MnTa4S8 (P63/mmc) | ML-r2SCAN meta-GGA | modulus of rigidity (G): 52 GPa
Cs₃HS₂O₈(100) surface (C2/m) | ML-r2SCAN meta-GGA | surface energy per unit area: 0.19 J m⁻²
Mg₃Rh₅(111) surface (Cmmm) | ML-r²SCAN+rVV10 | work function: 4.10 eV
ordered Ba₀.₂₅Sr₀.₇₅O (Cmmm) | ML-r2SCAN meta-GGA | orientation-averaged linear expansion coefficient α(300 K): 13.5 ppm/K
ReAuSb (P63mc) | ML-r2SCAN meta-GGA | bulk elastic modulus: 139 GPa
AlP (110) [F-43m]/Sr₂Nb₂O₇ (010) [Cmc2₁] heterostructure | ML-r²SCAN+rVV10 with HSE06 band edges | hole barrier from AlP into Sr₂Nb₂O₇: 3.28 eV
amorphous SiO2/HfO2 with an oxide layer of 75% Ag and 25% In | ML-r2SCAN meta-GGA (remark: a learned potential made the glass; this method failed a lab check; the HfO2 is largely crystalline) | shift in threshold voltage: -0.812 V
amorphous Hf74Si26 oxynitride with 5% N | ML-r²SCAN with HSE06's shift (remark: a learned potential made the glass; this method failed a lab check) | predicted Tauc optical gap: 5.02 eV
NaLaO₂ (P2₁/c) | ML-r2SCAN meta-GGA | electron effective mass m*: 0.61 m_0
BaMn(PO₄)₂ (P-3) | ML-r²SCAN+U | modulus of rigidity (G): 50 GPa
TlMg₄In₇S₁₆ (P2/m), missing Tl atom | ML-HSE06 hybrid DFT (remark: further charges may be stable) | (0/-) acceptor level above the valence band: 1.09 eV
bilayer Zn2In2Se5 | ML-r²SCAN+rVV10 (remark: this method failed a lab check) | energy per unit area required to separate the layers: 0.379 J m⁻²
MnAl₂F₆ (P-1) | ML-r²SCAN+rVV10 | bulk elastic modulus: 59 GPa
SrTa₄O₈ (Cm) | ML-r2SCAN meta-GGA | modulus of rigidity (G): 113 GPa
Ca2HfW8 (Immm) | ML-r2SCAN meta-GGA | plasma energy ħω_p: 3.58 eV
crystalline AuNb/amorphous Al₂O₃ interface | ML-r2SCAN meta-GGA (remark: a learned potential made the glass) | ideal work of separation with unrelaxed surfaces: 2.23 J m⁻²
Ga₂Ge₂O₇ (P2₁/c), F incorporated on the O sublattice, in the growth that favours it most | ML-r²SCAN with HSE06 band edges (remark: further charges may be stable) | formation energy with the Fermi level at midgap: -0.18 eV
RbAuBr₃ (I4/mmm) | ML-HSEsol | formation energy: -0.90 eV per atom
KBaNbO₄ (Cmcm) | ML-r2SCAN meta-GGA | formation energy: -2.90 eV per atom
ZnO (11-20) [P6₃mc] on 4H SiC (11-20) | ML-r²SCAN+rVV10 (remark: this method failed a lab check) | work per unit area to separate the interface into two free surfaces: 4.03 J m⁻²
amorphous Y42Si37Mg21 oxide | ML-r2SCAN meta-GGA (remark: a learned potential made the glass) | predicted electronic gap counting tail states: 4.47 eV
crystalline AuW/amorphous ZrO₂ interface, with 4.5 O/nm² at the interface | ML-r2SCAN meta-GGA (remark: a learned potential made the glass) | ideal work of separation with unrelaxed surfaces: 2.79 J m⁻²
Sc₆SO₁₂ (R-3), temperature: 300 | ML-r2SCAN meta-GGA | lattice contribution to the thermal conductivity at 300 K (directional average, single isotope per element, r2SCAN + BTE): 6.5 W/m-K
AgGaSe2 (I-42d), neutral Ag vacancy, Ag-rich | ML-r2SCAN meta-GGA | defect formation enthalpy ΔH_f: 0.59 eV